Rough figures, taken from calculations and perturbed at random.

Here the migration energy (Em) for three-dimensional transport for Br migration by the interstitial mechanism in BN (F-43m, zinc-blende, charge -1) is given by approximate DFT (r2SCAN) as 4.5 eV.
For the migration energy (Em) for three-dimensional transport of K migration by the interstitial mechanism in Sc2O3 (Ia-3, bixbyite, charge +1), approximate hybrid DFT (HSE06) yields 1.6 eV.
Our approximate hybrid DFT (HSE06) estimate of the migration energy (Em) for three-dimensional transport for diffusion of P-site As via P vacancies in zinc-blende gallium monophosphide (F-43m, 1- charge state) is about 2.76 eV.
The entry for Mg interstitial migration in corundum aluminum(III) oxide (R-3c, 2+ charge state) records the approximate hybrid DFT (HSE06) migration energy (Em) for three-dimensional transport as about 2.6 eV.
For a system consisting of O interstitial migration in fluorite-type calcium difluoride (Fm-3m, 2- charge state) (remark: In r2SCAN a form with the displaced host atom further from the guest, or the host further rearranged, lies up to 0.1 eV below the lowest compact form), the approximate hybrid DFT (HSE06) migration energy (Em) for three-dimensional transport is about 1.56 eV.
Approximate DFT (r2SCAN) | diffusion of Ga-site Ca via Ga vacancies in β-gallium sesquioxide (C2/m, 4- charge state) (remark: The guest and the vacancy have formal charges of one sign, so they may repel, and be kept together only by the definition; In r2SCAN a form with the empty site further from the guest, or the host further rearranged, lies up to 0.5 eV below the lowest compact form; The r2SCAN search in 90 sites also met a path whose top is at only about 1.8 eV) | migration energy (Em) parallel to [0 1 0] | about 2.09 eV
[approximate DFT (r2SCAN)] The 2D migration barrier in the (0 0 1) plane for C interstitial migration in ordered zinc-blende In0.5Ga0.5As (P-4m2, neutral charge state, unpaired electrons: 2) (remark: The search reached its limit of time before it had tried every likely hop, so a lower path is likelier than usual; In r2SCAN, with 0 unpaired electrons, a form that isn't compact lies up to 0.2 eV below the one that the barrier counts from; In r2SCAN, at the highest saddle, a mostly filled level lies 0.22 eV above the host's conduction edge, so with that method's gap the defect may not hold this charge there; In HSE06 the form with 0 unpaired electrons is 0.08 eV lower, and its own barrier is 0.68 eV) is about 0.67 eV.
Note that the approximate DFT (r2SCAN) migration energy (Em) for three-dimensional transport for Be interstitial migration in zinc-blende indium monophosphide (F-43m, 2+ charge state) is 1.31 eV.
Note that the approximate hybrid DFT (HSE06) migration energy (Em) for three-dimensional transport for Ar interstitial migration in zinc-blende indium monophosphide (F-43m, neutral charge state) is 0.9 eV.
Note on Ca interstitial migration in zinc-blende gallium monoarsenide (F-43m, 2+ charge state): migration energy (Em) for three-dimensional transport with approximate DFT (r2SCAN) is 1.42 eV.
For the migration energy (Em) for three-dimensional transport for vanadium interstitial migration in bixbyite yttrium sesquioxide (Ia-3, 2+ charge state, unpaired electrons: 3), the approximate hybrid DFT (HSE06) value is about 2.6 eV.
Within the approximate hybrid DFT (HSE06) approximation, the 2D migration barrier in the (0 0 1) plane for Cu migration by the vacancy mechanism in BeO (P63mc, wurtzite, on Be's site, paired with a vacancy of Be, charge -2, unpaired electrons: 1) takes the value 1.76 eV.
This section concerns Co migration by the interstitial mechanism in Al2O3 (R-3c, corundum, charge +3) (remark: At the highest saddle the closed shell isn't the lowest electronic state; If the spin changes on the way, to 4 unpaired electrons, the barrier in r2SCAN in the smaller cell could be as low as 4.15 eV; If the spin changes on the way, to 2 unpaired electrons, the barrier in r2SCAN could be as low as 3.87 eV; If the spin changes on the way, to 2 unpaired electrons, the barrier in HSE06 could be as low as 3.60 eV), whose migration energy (Em) parallel to [0 0 1] in approximate hybrid DFT (HSE06) is 4.5 eV.
Here the 2D migration barrier in the (0 0 1) plane for As migration by the interstitial mechanism in ZnO (P63mc, wurtzite, charge +3) (remark: In r2SCAN a form with the displaced host atom further from the guest, or the host further rearranged, lies up to 0.4 eV below the lowest compact form) is given by approximate hybrid DFT (HSE06) as about 0.50 eV.
The entry for diffusion of Si-site As via Si vacancies in fluorite-type nickel disilicide (Fm-3m) records the approximate DFT (r2SCAN) migration energy (Em) for three-dimensional transport as about 1.68 eV.
